Formula & Symmetry & Case & Method & Remark & Result \\
\hline
Ba$_5$Ti$_4$O$_{11}$ & Pmc2$_1$, orthorhombic & - & ML-r²SCAN+U & - & m$_h$* 3.5 m0 \\
LaRu$_2$SiN & Cmcm, orthorhombic & - & ML-DFT-r2SCAN & - & G 79 GPa \\
Fe9Al & C2/m & - & ML-DFT-r2SCAN & - & formation energy per atom -0.08 eV per atom \\
Zr$_2$Nb(100) surface & I4$_1$/amd, tetragonal & - & ML-DFT-r2SCAN & - & CO adsorption energy (r2SCAN) -3.69 eV \\
bcc niobium & - & single titanium impurity atom & ML-DFT-r2SCAN & - & enthalpy of dissolution of the solute from its elemental form 0.20 eV \\
Ta8Ni7B6 & P-6 & - & ML-DFT-r2SCAN & - & formation energy per atom -0.53 eV per atom \\
Cu(001) on TiO2(101) (rutile structure) & - & - & ML-r²SCAN+rVV10 with HSE06 band edges & - & φ$_{Bn}$ 0.42 eV \\
YAl$_4$InO$_9$ & P2$_1$/c, monoclinic & - & ML-r²SCAN and HSE06 & - & ε$_{inf}$ 3.16 \\
Cu$_2$SiS$_3$(010)/Te(10$\bar{1}$0) interface & - & - & ML-r²SCAN+rVV10 with HSE06 band edges & - & valence band offset of the film with respect to the substrate -0.72 eV \\
CoZr$_3$S$_6$ & P31m, trigonal & - & ML-DFT-r2SCAN & - & B$_0$ 53 GPa \\
Gd$_{10}$Hf$_{10}$C$_{19}$ & R$\bar{3}$m, rhombohedral & - & ML-DFT-r2SCAN & - & predicted band gap 0.00 eV \\
amorphous In58Ge25Hf13W4 oxide & - & - & ML-DFT-r2SCAN & a learned potential made the glass & dielectric constant κ (static) 14.6 \\